We used a machine-learned model to estimate what the named method would give for every value below; these are not calculations or measurements. Some random noise has been added.

The table lists the ML-estimated r2SCAN+rVV10 relaxed separation work for WO₃(001) coated with CuAu(101), with F impurities at 6.5e14 cm⁻² at the boundary (remark: this method failed a lab check: a work of adhesion's change between two substrates) as 0.66 J/m^2.
When a hydrogen substitutional on oxygen complexed with a nitrogen substitutional on oxygen in α-quartz GeO2 is treated with ML-estimated HSE06, the E_bind for neutral pair from neutral constituents (isolated defects minus complex) is 1.06 eV.
Modelling a silicon-on-antimony substitution paired with a scandium-on-gallium substitution (Si_Sb–Sc_Ga) in GaSb-I with ML-estimated HSE06, one finds that the binding energy (positive if bound) for neutral pair from neutral constituents is 0.3 eV.
Based on ML-estimated HSE06, the trap binding energy (last interstitial only, all species neutral, positive if trapped) for one Cu atom in an interstitial position attached to a dopant-vacancy complex of composition Be3V in diamond cubic Si (Fd-3m) is estimated at about 2.6 eV.
Turning to B on the Si sublattice at the interface of Si(001) with an overlayer of CuTe (relaxed from COD 1526237) (remark: an idealized interface), the ML-estimated r2SCAN best-site segregation energy (interface minus semiconductor interior) amounts to -1.0 eV.
Here the E_b (positive if bound) for neutral defects for a vacancy on the O sublattice next to Br at the O position in bixbyite In2O3 (Ia-3) is given by ML-estimated HSE06 as 0.4 eV.
Based on ML-estimated HSE06, the pairing energy (isolated neutral defects minus neutral pair, positive if bound) for the Fe-on-W substitution paired with a single Cr adatom at nearest-neighbour distance in ML WSe₂ is estimated at about 3.1 eV.
Within the ML-estimated HSE06 approximation, the E_b (neutral defects, positive means attraction) for the Fe_{i}–O_{i} complex in IGZO (P2/m, an ordered alloy) takes the value 2.51 eV.
The short answer is that the ML-estimated r2SCAN interfacial work of separation for the Cr(110)/Zr-terminated SrZrO₃(101) boundary decorated with 1.0e15 atoms/cm² of Cr (remark: not checked against measurements) is 1.9 J/m^2.
Checked the ML-estimated r2SCAN+rVV10 relaxed work of separation (impurity left on the energetically preferred surface) for a film of Pt(001) on α-cristobalite-structured SiO₂(101) with F impurities at 1.1e15 cm⁻² at the interface (remark: this method failed a lab check: a work of adhesion's change between two substrates) and got 0.85 J/m^2.
In the ML-estimated HSE06 description of a pair made of a vanadium interstitial and a H dopant on a Ge site in zinc-blende SiGe (F-43m, No. 216, an ordered alloy), the complex binding energy (neutral defects, energy released on pairing) is 2.9 eV.
ML-estimated HSE06 predicts the defect-defect binding energy for ML WSe₂ containing La substituting for W and P substituting for W as nearest neighbours (remark: all defects neutral) to be 1.3 eV.
In the ML-estimated HSE06 description of a monovacancy with one As and two P substituted in its first shell in α-germanium (remark: all defects neutral), the cumulative binding energy is 4.4 eV.
Our ML-estimated r2SCAN estimate of the interfacial segregation energy for interstitial Ta sitting between the ZrCu₅ film and the Si(111) surface (remark: an idealized interface) is -2.70 eV.
ML-estimated HSE06 predicts the binding energy (positive if they attract) (between neutral defects) for Be on Al's site next to Li on Al's site in α-Al2O3 (R-3c) to be -0.6 eV.
In the ML-estimated r2SCAN description of a substitutional Sn atom at the interface of ReSi (relaxed from COD 4124670) on SiGe(001) (remark: an idealized interface), the segregation energy is -0.29 eV.
For reference, the ML-estimated HSE06 trapping energy (energy released when the neutral cluster binds one more neutral interstitial) for a vacancy with one Se on neighbouring lattice sites in diamond cubic silicon with an extra Ag atom between lattice sites attached is 4.0 eV.
Using ML-estimated r2SCAN+rVV10, we find that the separation energy per unit area (after relaxation, impurity kept on the side that minimizes the energy) for a layer of Rh(111) on a substrate of O-terminated PdCoO₂(0001) with 4.2 N atoms per square nanometre sandwiched between them (remark: this method has passed no lab check, and failed one on pairs that react) is 2.5 J/m^2.
